Compound  Method  Remark  Hole barrier from the first layer into the second [eV]
Al0.6875Ga0.3125P0.625Sb0.375/GeSn (9.375% Sn) interface on a (110) Ge substrate  ML-HSE06+SOC  this method failed a lab check  -0.87
InAs0.375P0.625/MgS0.625Se0.0625Te0.3125 on InP(001)  ML-HSE06+SOC  this method failed a lab check  0.81
GaAsSb (25% Sb)/Al0.875Ga0.125As0.25Sb0.75 interface on a (110) In0.8125Ga0.1875P substrate  ML-HSE06+SOC  this method failed a lab check  -0.15
InAlP (6.25% In)/GaAs0.3125P0.5Sb0.1875 interface on a (001) GaAs substrate  ML-HSE06+SOC  this method failed a lab check  -0.94
In0.3125Al0.6875As0.5625P0.4375/In0.0625Al0.1875Ga0.75As0.75P0.25 interface on a (001) Zn0.375Cd0.625Se substrate  ML-HSE06+SOC  this method failed a lab check  -0.40
AlAs0.8125P0.1875/MgS0.8125Se0.1875 on Ge(110)  ML-HSE06+SOC  this method failed a lab check  2.02
GaAsSb (75% Sb)/Al0.375Ga0.625As0.3125Sb0.6875 interface on a (001) InP substrate  ML-HSE06+SOC  this method failed a lab check  0.22
SiGe (31.25% Ge)/InAlAs (43.75% In) interface on a (001) Si0.75Ge0.25 substrate  ML-HSE06+SOC  this method failed a lab check  -0.01
Si0.8125Ge0.1875/Si0.46875Ge0.46875Sn0.0625 on Si0.5Ge0.5(001)  ML-HSE06+SOC  this method failed a lab check  -0.36
AlAs0.8125Sb0.1875/In0.3125Al0.6875As0.375Sb0.625 on GaSb(001)  ML-HSE06+SOC  this method failed a lab check  -0.21
InAlAs (50% In)/InAlP (6.25% In) interface on a (001) InP substrate  ML-HSE06+SOC  this method failed a lab check  0.31
AlSb/In0.25Al0.6875Ga0.0625As interface on a (001) GaSb substrate  ML-HSE06+SOC  this method failed a lab check  0.31
In0.1875Al0.8125As0.3125P0.5Sb0.1875/InAlAs (31.25% In) interface on a (001) GaAs substrate  ML-HSE06+SOC  this method failed a lab check  -0.02
InAsSb (6.25% Sb)/InGaSb (31.25% In) interface on a (001) GaSb substrate  ML-HSE06+SOC  this method failed a lab check  -0.62
In0.125Ga0.875As/Al0.375Ga0.625As on GaP(001)  ML-HSE06+SOC  this method failed a lab check  0.29
GaP/InGaP (31.25% In) interface on a (001) InP substrate  ML-HSE06+SOC  this method failed a lab check  0.13